Properties predicted by machine learning for materials that may not exist (not calculations)

ML-r2SCAN run on PtC₃ (Pm3̄m) finished: reflectance (450 nm) = 46.4 %
ML-r2SCAN run on PdZr₄S₈ (F4̄3m) finished: reflectance (450 nm) = 29.9 %